{"compound": "F9PPb", "space_group": "#5", "method": "ML-r²SCAN+rVV10", "electron band mass [m0]": 1.0}
{"compound": "CuO2Si4", "space_group": "#194", "system": "(10-13) surface plane", "method": "ML-r²SCAN", "surface energy per unit area [J/m2]": 1.0}
{"compound": "O6Sr3Zr", "space_group": "#148", "system": "Sr and Zr on each other's sites, charge: 0", "method": "ML-r²SCAN", "ΔE for site exchange of a nearby atom pair [eV]": 1.6}
{"compound": "NbAu2", "space_group": "I4/mmm", "method": "ML-r²SCAN+rVV10", "G [GPa]": 54}
{"compound": "cubic yttrium dititanate (110) on top of tetragonal Ca4As2O(001)", "method": "ML-r²SCAN+rVV10 with HSE06 band edges", "valence-band edge of Y2Ti2O7 above that of Ca4As2O [eV]": -3.6}
{"compound": "amorphous Si51Sr29Y20 oxide", "method": "ML-r²SCAN", "remark": "a learned potential made the glass", "estimated Eg including tail states [eV]": 4.5}
{"compound": "Ge16H12K2O6", "space_group": "P21/c", "system": "H vacancy", "method": "ML-HSE", "remark": "further charges may be stable", "(+/0) CTL above the VBM [eV]": 0.7}
{"compound": "amorphous hafnium-arsenic-selenium (34 at.% Hf, 22 at.% As and 44 at.% Se)", "method": "ML-r²SCAN", "remark": "a learned potential made the glass", "εs": 18}
{"compound": "C12H32N2NiO4S6", "space_group": "P-1", "method": "ML-r²SCAN+rVV10", "effective mass of a hole (m*h) [m0]": 20}
{"compound": "a-Si26.5Mg8.6Na2.2O62.7", "method": "ML-r²SCAN+rVV10", "remark": "a learned potential made the glass", "volumetric mass density [g/cm3]": 2.4}
{"compound": "BL InGeTe", "method": "ML-r²SCAN+rVV10", "remark": "this method failed a lab check", "interlayer separation energy [J/m2]": 0.25}
{"compound": "CoIn2Si2", "space_group": "#12", "method": "ML-r²SCAN", "enthalpy of formation [eV/atom]": 0.0}